Properties predicted by machine learning for known or invented materials (not calculations).

[ML-r2SCAN and r2SCAN+rVV10] Fr2RbTaTe4 (I-42m): optical dielectric constant = 4.58
[ML-r²SCAN] GeSb2O5 (Cmc2_1) (remark: without LO-TO splitting): highest optical phonon frequency at Γ = 875 cm⁻¹
[ML-HSE06] RhVS3 (P2_1/c), (011) surface, from the bulk band edges: E_vac − E_VBM = 6.04 eV
[ML-r²SCAN] B2SeTe2 (I4_1md) (remark: without LO-TO splitting): highest optical phonon frequency at Γ = 697 cm⁻¹
[ML-r²SCAN] Mn5In4Si3 (R3m), (12-32) surface: work function Φ = 4.22 eV
[ML-r2SCAN+rVV10] HfTe3(001) (P2_1/m) covered by LiTl(100) (Pm-3m) (remark: this method failed a lab check): work of separation = 1.06 J/m2
[ML-r²SCAN] ZrOs on CdSe(000-1): interfacial energy γ = 0.16 J/m2
[ML-r2SCAN+D4] GeSiSe3 (C2/m), (001) surface: E_vac − E_VBM = 5.38 eV
[ML-GGA-PBEsol] Sc3InO (Pmmm), (001) surface: surface energy = 1.36 J/m2
[ML-r²SCAN] La2Te5Au12 (R-3m), (10-11) surface: O adsorption energy (r2SCAN) = 0.68 eV
[ML-r²SCAN] TlCu3Ti2S5 (Cmcm): compression modulus = 68 GPa
[ML-r2SCAN+rVV10] stack of two AlTe3 monolayers (remark: this method failed a lab check): work of separation = 0.293 J/m2
[ML-r²SCAN] CaGaC (P4/nmm), Ca–Ga exchange defect, charge: 0: defect formation energy E_form of a closely spaced antisite pair = 2.81 eV
[ML-r2SCAN with HSE06 band edges] Bi2O3 (P2_1/c), tin at the bismuth position (Sn_{Bi}), in the growth that favours it most (remark: further charges may be stable): defect formation energy with EF halfway between the VBM and CBM = 1.34 eV
[ML-r2SCAN+rVV10] monolayer WSSe (S side down) on PtTe2: unrelaxed work of adhesion = 0.29 J/m2
[ML-HSE06] LaNiSn2Te3O10 (P-1): optical dielectric constant = 4.67